rhombohedral Ni6Co7U3 (R-3m) was studied in ML-r²SCAN, where its plasma frequency ωp equals 2.07 eV.

Within ML-r²SCAN, rhombohedral Te4AlSe8 (R-3m) is found to have a plasma frequency ωp of 1.93 eV.

Within ML-r²SCAN, orthorhombic WIPt (Imm2) is found to have a plasma frequency ωp of 3.15 eV.

Within ML-r2SCAN+rVV10, NbHg3S8 (P21/m) is found to have a plasma frequency ωp of 1.63 eV.

Within ML-r²SCAN, orthorhombic ScZrN (Pmmn) is found to have a r2SCAN plasma frequency of 3.38 eV.

tetragonal Co6MoSc (P4/mmm) was studied in ML-r²SCAN, where its plasma frequency ωp equals 3.35 eV.

Within ML-r²SCAN, rhombohedral Zn2PtBa (R-3m) is found to have a plasma frequency ωp of 4.73 eV.

Within ML-r²SCAN, tetragonal In3PtLa4 (P4/mmm) is found to have a plasma frequency ωp of 3.33 eV.

Y4IrAl3 (Pmm2) was studied in ML-r²SCAN, where its plasma frequency ωp equals 2.89 eV.

Within ML-r²SCAN, tetragonal Al2Au2Zr (P4/nmm) is found to have a plasma frequency ωp of 4.56 eV.

orthorhombic Ru2TiSc2 (Cmmm) was studied in ML-r²SCAN, where its plasma frequency ωp equals 3.88 eV.

monoclinic Pt4Ac2Ge (P21/m) was studied in ML-r²SCAN, where its plasma frequency ωp equals 2.91 eV.

orthorhombic IrRh2Au (Pbam) was studied in ML-r²SCAN, where its plasma frequency ωp equals 5.63 eV.

cubic ZnMg2 (Im-3m) was studied in ML-r²SCAN, where its plasma frequency ωp equals 7.59 eV.

tetragonal Os4CaB4 (P42/n) was studied in ML-r2SCAN+rVV10, from the Fermi surface, where its mean plasma energy ħω_p equals 2.17 eV.

Within ML-r²SCAN, cubic MnBi3 (Pm-3n) is found to have a plasma frequency ωp of 4.32 eV.

Within ML-r²SCAN, Ti3Fe8Ga (P3m1) is found to have a plasma frequency ωp of 2.50 eV.

Within ML-r²SCAN, orthorhombic PtLuSi (Pnma) is found to have a plasma frequency ωp of 4.28 eV.

Gd2Al2I (P63/mmc) was studied in ML-r²SCAN, where its plasma frequency ωp equals 2.37 eV.

monoclinic La2SbAs (C2) was studied in ML-r2SCAN, from the Fermi surface, where its mean plasma energy ħω_p equals 0.55 eV.

Within ML-r²SCAN, monoclinic In2Cu5SbAu14 (C2) is found to have a plasma frequency ωp of 5.04 eV.

trigonal Ga3Hf2Zn (P-3m1) was studied in ML-r²SCAN, where its plasma frequency ωp equals 4.39 eV.

Within ML-r²SCAN, orthorhombic Cu2CaGeSe (Cmcm) is found to have a plasma frequency ωp of 3.67 eV.

Within ML-r²SCAN, tetragonal InCuSi2Pd8 (P4mm) is found to have a plasma frequency ωp of 5.08 eV.

Within ML-r²SCAN, orthorhombic AlRh2Hf2 (Immm) is found to have a plasma frequency ωp of 4.44 eV.

Within ML-r²SCAN, monoclinic Mo4V (C2/m) is found to have a plasma frequency ωp of 7.30 eV.

Within ML-r²SCAN, CaTa2Al4 (I4/mmm) is found to have a plasma frequency ωp of 3.95 eV.

Within ML-r²SCAN, monoclinic Ru2Cu3CoSc2 (C2/m) is found to have a plasma frequency ωp of 3.04 eV.

Within ML-r²SCAN, tetragonal CrW4 (I4/m) is found to have a plasma frequency ωp of 5.85 eV.

Within ML-r²SCAN, Ti12ZnIn3 (P4/mmm) is found to have a plasma frequency ωp of 2.24 eV.

Within ML-r²SCAN, orthorhombic FePt5Al4 (Imm2) is found to have a plasma frequency ωp of 4.20 eV.

tetragonal CuNiZr4 (P4/mmm) was studied in ML-r²SCAN, where its plasma frequency ωp equals 3.65 eV.